Estimates, from a fitted model

# ML-estimated highest Raman-active frequency [THz]
Sn<sub>0.95</sub>Sb<sub>0.05</sub>: 4.2
RbNdS<sub>2</sub>O<sub>8</sub>: 36
BaRuAsO (P4/nmm, tetragonal): 15
Sr<sub>5</sub>Tl<sub>12</sub>H<sub>2</sub>I<sub>2</sub>Br<sub>18</sub>: 10
RbB<sub>0.7</sub>La<sub>0.3</sub>H<sub>8</sub>Cu<sub>7</sub>: 51
MoSe4H: 38
ZnTl2GeTe4 (I-42m): 6.7
LuYbF: 6.4